Crystal  Symmetry  Functional  Debye sound velocity v_D [km s⁻¹]
zirconium aluminum iridium nitride ZrAl20Ir12N6  C2, No. 5  ML-r2SCAN  3.57
LaInWO6  P-31c  ML-r2SCAN+U  2.97
Ca6Zr3V2W3O21  P21/c, No. 14  ML-r2SCAN+U  4.33
SiAs2S8  P-4n2, No. 118  ML-r2SCAN+rVV10  1.81
scandium cobalt germanide Sc6Co16Ge7  Fm-3m, No. 225  ML-r2SCAN  3.73
Y3PdAl3 intermetallic  C2/m, No. 12  ML-r2SCAN  3.08
silver manganese vanadium selenide Ag3Mn3VSe8  R-3m, No. 166  ML-r2SCAN  1.86
Ag2HfAs2O6  C2/m  ML-r2SCAN  2.18
Na3Ce3Mg2SbF18  P-1, No. 2  ML-r2SCAN+U  2.80
Hf2GaSi2SnRh4  C2/m, No. 12  ML-r2SCAN  2.95
MnRh4In3 intermetallic  Im-3m, No. 229  ML-r2SCAN  3.01
MnNb2Al2Hg3O12  P-1  ML-r2SCAN+U  3.28
ScMn9V5Cr  Cm  ML-r2SCAN  3.73
Al2B2Se7  C2/c, No. 15  ML-r2SCAN+rVV10  2.16
niobium zinc antimonide NbZnSb  I4/mmm, No. 139  ML-r2SCAN+rVV10  3.05
Fe7Ni14Rh6 intermetallic  P3m1, No. 156  ML-r2SCAN  3.39
barium titanium nitride Ba5Ti5N14  C2, No. 5  ML-r2SCAN+U  3.35
sodium vanadium fluoride NaVF4  P21/c, No. 14  ML-r2SCAN+U  3.01
yttrium chromium iridium oxide YCrIrO6  P-31c, No. 163  ML-r2SCAN+U  3.54
Sr3La2Ge3O12  Ia-3d  ML-r2SCAN  3.27
titanium zinc germanide Ti3ZnGe2  P4/mmm, No. 123  ML-r2SCAN  3.83
TiAuAg intermetallic  P4/nmm, No. 129  ML-r2SCAN  2.12
magnesium ruthenium silicide MgRu3Si7  R-3c, No. 167  ML-r2SCAN  4.47
MnOSb  F-43m, No. 216  ML-r2SCAN  2.10